According to ML-r2SCAN+rVV10 with HSE06 band edges, the Al(110)/Pr2O2S(0001) interface, fit 4 (remark: this method failed a lab check; 4f levels left out) has an E_c − E_F at the interface of 0.72 eV.
According to ML-r²SCAN, ordered Hf0.75Ti0.25Fe2 in R3m, #160 has a rigidity modulus of 95 GPa.
According to ML-HSE, the (112) surface of Cs2SrP2O7 in C2/c (from the bulk band edges) has an ionization energy of 7.02 eV.
According to ML-r²SCAN, RbSnO5As(201) in Pna2_1, #33 has an ionization energy of 5.75 eV.
According to ML-r2SCAN with HSE06 band edges, VGe2 in contact with 3C-SiC(110) (remark: this method failed a lab check) has an E_c − E_F at the interface of 0.53 eV.
At the ML-r2SCAN+rVV10 level, monolayer Bi2Te3 on Td-MoTe2 shows an unrelaxed work of adhesion of 0.25 J m-2.
At the ML-r2SCAN+rVV10 level, glassy Te0.56Sb0.24Si0.2 (remark: a learned potential made the glass) shows a density (d) of 5.04 g/cm^3.
According to ML-r²SCAN, melt-quenched amorphous Ti0.33Zr0.32B0.28P0.07 (remark: a learned potential made the glass) has a density (d) of 5.37 g/cm^3.
At the ML-r2SCAN with HSE06 band edges level, Rh3Te2 in contact with c-BN(110) (remark: this method failed a lab check) shows an E_c − E_F at the interface of 2.97 eV.
According to ML-HSE, Li3In2AlSe6 in I-42d has a predicted bandgap of 2.88 eV.
At the ML-r2SCAN on a learned potential's paths level, V_{Sn} migration in SnTiSb in Fddd, #70 (path: the easiest) shows a diffusion barrier of 0.59 eV.
At the ML-RPBE level, InCo2Tb2(201) in P4/mbm, #127 shows a DFT-RPBE adsorption energy E_ads of N of -0.94 eV.
At the ML-r²SCAN level, MoIr in contact with CdS(10-10) shows an interfacial energy γ of 1.37 J m-2.
At the ML-r2SCAN+rVV10 level, Be4CdTe5(131) in Pca2_1, #29 (from the bulk band edges) shows an ionization energy of 5.26 eV.
According to ML-r2SCAN+rVV10 with HSE06 band edges, a TiO2(110) [P4_2/mnm]/Ba2ZnN2(001) junction has a valence band discontinuity ΔE_v (positive if higher in TiO2) of -2.56 eV.
According to ML-r2SCAN+rVV10, Nb3IBr7 in P3m1 has a hole effective mass of 7.7 m0.
At the ML-r²SCAN level, Ti4CoGa3 in Fm-3m shows a bulk modulus B_0 of 130 GPa.
At the ML-r²SCAN level, Be8Mg in I4/mmm, #139 shows a bulk modulus B_0 of 101 GPa.
According to ML-r²SCAN, the (10-12) surface of ScTi8Bi4Ru in P-6m2 has a surface energy per unit area of 1.14 J m-2.
At the ML-HSE level, C8H18MnN16O6 in P-1, #2 shows a predicted bandgap of 2.76 eV.
At the ML-r2SCAN+rVV10 level, tetragonal BaTiO3(100) on Sr2PdO3(001) (remark: this method failed a lab check) shows a W_sep of 2.01 J m-2.
According to ML-r²SCAN, SnPd2S3(13-1) in Cc, #9 has a surface energy per unit area of 0.48 J m-2.
At the ML-r2SCAN+rVV10 level, CdZn5Li2S7 in P-1, #2 (remark: without LO-TO splitting) shows an ω_max(Γ) of 402 cm⁻¹.
According to ML-r2SCAN+U and HSE06, Co2VTaBa4O12 in I4/mmm, #139 has a static dielectric constant ε_0 of 58.0.
According to ML-r²SCAN, Ag and La on each other's sites in GdLaAg in P-62m (charge: 0) has a formation energy of a close antisite pair of 1.32 eV.
At the ML-r2SCAN+rVV10 level, the (101) surface of CuMn3Se4 in P-1 shows a surface energy per unit area of 0.52 J m-2.
At the ML-HSE06+SOC level, the In0.5Ga0.5As0.75Sb0.25/Cd0.25Mg0.75S0.6875Se0.3125 heterojunction, pseudomorphic on InAs(001) (remark: this method failed a lab check) shows a conduction band discontinuity ΔE_c (positive if higher in Cd0.25Mg0.75S0.6875Se0.3125) of 0.82 eV.
According to ML-r2SCAN+rVV10, PdS2O8 in P2_1/c, #14 has a m_e* of 6.3 m0.
At the ML-r²SCAN level, glassy Nb0.67Si0.17Ti0.16O2.33 (remark: a learned potential made the glass) shows a static dielectric constant of 18.9.
At the ML-HSE level, PaH2I2 in P-3m1, #164 shows a predicted bandgap of 2.05 eV.
According to ML-HSE, Rb2CeUSe6 in Fm-3m has a predicted bandgap of 0.81 eV.
According to ML-HSE, ordered MgMo2.5W0.5PtN5 in P6_3/mmc, #194 has a ΔH_f of -0.56 eV atom⁻¹.